Estimated by a model fitted to DFT

ML-predicted HSE06 gives the nearest-neighbour configuration of the N vacancy and an interstitial Co atom in hexagonal GaN (remark: shallow levels aren't counted) a distance of the +1/0 level below the conduction band of 0.57 eV.
ML-HSE06 predicts that Mg substituting for C and an extra Na atom between lattice sites on neighbouring sites in 3C-SiC (remark: shallow levels aren't counted) has a position of the +2/+1 level above the VBM of 0.43 eV.
surrogate HSE06 predicts that Ca at a site normally held by Al paired with F occupying one As site at nearest-neighbour distance in zinc-blende AlAs (space group F-43m) (remark: shallow levels aren't counted) has a thermodynamic +1/0 level above the valence band of 1.28 eV.
surrogate HSE06 gives Be replacing a Hf atom paired with N replacing an O atom in HfO2 (space group Pca21) a fixed-charge binding energy for Be_Hf(-2) + N_O(-1) → Be_Hf–N_O(-3) of -0.46 eV.
ML-estimated HSE06 gives the nearest-neighbour configuration of the V_Al defect and O at an interstitial site in α-Al2O3 (space group R-3c) (remark: shallow levels aren't counted) a ε(-3/-5) − E_V of 5.18 eV.
estimated HSE06 gives a complex of one Si atom in place of a host Mo atom and N on the S sublattice at nearest-neighbour separation in molybdenite (MoS2) (space group P63/mmc) a E_B (neutral) of 0.24 eV.
surrogate r2SCAN gives Ar_int [0] in GaSb (zinc-blende) a kinetic barrier to long-range diffusion of 0.89 eV.
ML-estimated r2SCAN predicts that interstitial As [+3] in cuprite Cu2O has a migration barrier of 1.04 eV.
ML-predicted r2SCAN predicts that As(O) diffusing via V(O) carrying total charge +3 in Y2O3 (bixbyite) has a diffusion barrier of 2.05 eV.
ML-HSE06 gives Li on Ga's site next to interstitial O in monoclinic Ga2O3 (remark: shallow levels aren't counted) a (-1/-2) level measured from the valence band maximum of 2.6 eV.
ML-predicted HSE06 predicts that Ge at a Sn site next to a Sb_Sn substitution in rutile SnO2 has a binding energy for all-neutral constituents of 0.02 eV.
estimated HSE06 gives a complex of a Hf atom occupying a Si site and Zr substituting for Si in β-Si3N4 (remark: shallow levels aren't counted) a distance of the +1/0 level below the conduction band of 5.74 eV.
ML-predicted HSE06 predicts that a N_O substitution next to Te at an O site in wurtzite ZnO (remark: shallow levels aren't counted) has a +1/0 transition level relative to the CBM (downward) of 1.29 eV.
ML-estimated HSE06 predicts that a vacancy left by a missing In atom directly beside the La-on-In substitution in zinc-blende InP has a complex binding energy for total charge -1 of 0.47 eV.
ML-estimated HSE06 predicts that a nearest-neighbor pair of Ta in place of one In atom and a Si atom occupying a Ga site in InGaZnO4 (space group P2/m) (an ordered alloy) has a binding energy of the +3 complex of -0.41 eV.
surrogate HSE06 gives the 1NN complex of Si occupying one La site with Se occupying one O site in hexagonal La2O3 (space group P-3m1) a Fermi-level-dependent binding energy at mid-gap of 1.14 eV.